Estimated by a model fitted to DFT

Compound & Space group & System & Method & Result \\
\hline
BN & F-43m & Zr on B's site next to interstitial Fe & estimated HSE06 & pair binding energy (positive means attraction) for Fermi energy at the conduction band edge 1.7 eV \\
wurtzite AlN & P63mc & Zr on Al's site next to interstitial Ni & ML-estimated HSE06 & pair binding energy (positive means attraction) for (Zr_Al–Niᵢ)× from Zr_Al× + Niᵢ× 0.69 eV \\
zinc(II) oxide (ZnO) & - & Cu_Zn-Y_Zn pair & ML-HSE06 & pair binding energy (positive means attraction) for (Cu_Zn–Y_Zn)• from Cu_Zn× + Y_Zn• 0.11 eV \\
β-gallia & - & Ge_Ga-Kᵢ pair & surrogate HSE06 & pair binding energy (positive means attraction) for (Ge_Ga–Kᵢ)•• from Ge_Ga• + Kᵢ• -0.36 eV \\
2H-WS2 & P63/mmc & As on W's site next to interstitial Ni & estimated HSE06 & pair binding energy (positive means attraction) for (As_W–Niᵢ)× from As_W′ + Niᵢ• 0.74 eV \\
α-aluminium oxide & R3̄c, rhombohedral & Mg_Al-Sn_Al pair & estimated HSE06 & pair binding energy (positive means attraction) for (Mg_Al–Sn_Al)• from Mg_Al× + Sn_Al• 0.15 eV \\
monoclinic HfO2 & P21/c & Mo on Hf's site next to W on Hf's site & ML-predicted HSE06 & pair binding energy (positive means attraction) for neutral pair from neutral constituents 0.05 eV \\
4H-silicon carbide & - & In_Si-Si_C pair & ML-estimated HSE06 & pair binding energy (positive means attraction) for Fermi energy at the valence band edge 1.61 eV \\
gallium(III) phosphide (GaP) & - & Na_Ga-Feᵢ pair & ML-predicted HSE06 & pair binding energy (positive means attraction) for (Na_Ga–Feᵢ)′ from Na_Ga′′ + Feᵢ• 1.15 eV \\
rutile TiO2 & P42/mnm & Mg on Ti's site next to interstitial Co & ML-estimated HSE06 & pair binding energy (positive means attraction) for (Mg_Ti–Coᵢ)′′ from Mg_Ti′′ + Coᵢ× 0.29 eV \\
gallium(III) arsenide (GaAs) & - & complex formed by interstitial Be and interstitial vanadium & ML-predicted HSE06 & pair binding energy (positive means attraction) for (Beᵢ–vanadiumᵢ)• from Beᵢ× + vanadiumᵢ• 0.87 eV \\
gallium(III) nitride (GaN) & - & La_Ga-Sc_Ga pair & ML-HSE06 & pair binding energy (positive means attraction) for neutral pair from neutral constituents 0.03 eV \\
magnesia (MgO) & - & Sr_Mg-Sr_Mg pair & ML-predicted HSE06 & pair binding energy (positive means attraction) for (Sr_Mg–Sr_Mg)•• from Sr_Mg• + Sr_Mg• -0.09 eV \\
silicon (Si) & - & Cᵢ-Liᵢ pair & estimated HSE06 & pair binding energy (positive means attraction) for (Cᵢ–Liᵢ)• from Cᵢ× + Liᵢ• 0.71 eV \\
zinc-blende ZnSe & F-43m & P on Se's site next to Si on Se's site & ML-HSE06 & pair binding energy (positive means attraction) for (P_Se–Si_Se)• from P_Se• + Si_Se× 1.45 eV \\
bixbyite In2O3 & Ia-3 & Ca on In's site next to Mo on In's site & estimated HSE06 & pair binding energy (positive means attraction) for neutral pair from neutral constituents 2.67 eV \\
monoclinic zirconium oxide & P2₁/c, monoclinic & Cl_O-K_Zr pair & ML-HSE06 & pair binding energy (positive means attraction) for (Cl_O–K_Zr)•• from Cl_O• + K_Zr• 0.87 eV \\
2H-tungsten diselenide & - & As_Se-V_Se pair & surrogate HSE06 & pair binding energy (positive means attraction) for (As_Se–V_Se)× from As_Se× + V_Se× 0.28 eV \\
IGZO (InGaZnO₄) & P2/m, monoclinic & Al_Ga-Ga_In pair, an ordered alloy & estimated HSE06 & pair binding energy (positive means attraction) for Fermi energy at the valence band edge 0 eV \\
rutile GeO2 & P42/mnm & In on Ge's site next to Te on O's site & ML-estimated HSE06 & pair binding energy (positive means attraction) for (In_Ge–Te_O)× from In_Ge′ + Te_O• 0.7 eV \\
germanium (Ge) & - & Sb_Ge-Niᵢ pair & surrogate HSE06 & pair binding energy (positive means attraction) for neutral pair from neutral constituents -0.07 eV \\
beta-Si3N4 & P63/m & Al on Si's site next to Zn on Si's site & surrogate HSE06 & pair binding energy (positive means attraction) for Fermi energy at the valence band edge 0.4 eV \\
hafnium orthosilicate (HfSiO₄) & I4₁/amd, tetragonal & Mg_Si-Y_Hf pair & ML-estimated HSE06 & pair binding energy (positive means attraction) for Fermi energy at the valence band edge 0.51 eV \\
quartz (silicon dioxide) & P3₂21, trigonal & Al_Si-Cu_Si pair & ML-predicted HSE06 & pair binding energy (positive means attraction) for (Al_Si–Cu_Si)′ from Al_Si′ + Cu_Si× 0.85 eV \\